Estimates from a network trained on simulations for possibly hypothetical materials:

Within ML-r2SCAN+rVV10 with HSE06 band edges, a P self-interstitial in ordered Ga0.25Al0.75P (space group P-43m, No. 215) (remark: further charges may be stable) is found to have a (1+/0) CTL above the VBM of 1.3 eV.
Within ML-HSE06 hybrid DFT, a Se-on-Te antisite defect in Sc2SnGe2Te3SeS4 (space group P21, No. 4) (remark: further charges may be stable) is found to have a (1+/0) CTL above the VBM of 0.0 eV.
Sn on Cu's site in CsRbCuAs (space group I-43m) was studied in ML-HSE06 hybrid DFT (remark: further charges may be stable), where its (1+/0) CTL above the VBM equals 0.9 eV.
Within ML-HSE06 hybrid DFT, In incorporated on the Sn sublattice in Sn2O(SO4) (space group P-421c, No. 114) (remark: further charges may be stable) is found to have a (1+/0) CTL above the VBM of 1.9 eV.
A Sb self-interstitial in InSb (space group P63mc, No. 186) was studied in ML-r2SCAN+rVV10 with HSE06 band edges (remark: further charges may be stable), where its (1+/0) CTL above the VBM equals 0.3 eV.
Within ML-HSE06 hybrid DFT, an O vacancy in AlGaO3 (space group R-3, No. 148) (remark: further charges may be stable) is found to have a (1+/0) CTL above the VBM of 3.6 eV.
N incorporated on the O sublattice in Y2(CO3)3 (space group I213, No. 199) was studied in ML-r2SCAN with HSE06 band edges (remark: further charges may be stable), where its (1+/0) CTL above the VBM equals 2.4 eV.
Within ML-r2SCAN+rVV10 with HSE06 band edges, an O self-interstitial in Sr2In2O5 (space group Pnma, No. 62) (remark: further charges may be stable) is found to have a (1+/0) CTL above the VBM of 0.2 eV.
Within ML-DD-RSH-CAM, Y incorporated on the Hf sublattice in La2Hf2O7 (space group Fd-3m, No. 227) (remark: further charges may be stable) is found to have a (1+/0) CTL above the VBM of 1.4 eV.
Al on Zn's site in Cd2ZnSe3 (space group Imm2) was studied in ML-HSE06 hybrid DFT (remark: further charges may be stable), where its (1+/0) CTL above the VBM equals 1.7 eV.
Ta incorporated on the Hf sublattice in ordered Hf0.5Ti0.5O2 (space group I41/a, No. 88) was studied in ML-HSE06 hybrid DFT (remark: further charges may be stable), where its (1+/0) CTL above the VBM equals 3.8 eV.
Within ML-r2SCAN with HSE06 band edges, O vacancy in C7H11N3O2S (space group P-1) (remark: further charges may be stable) is found to have a (1+/0) CTL above the VBM of 0.4 eV.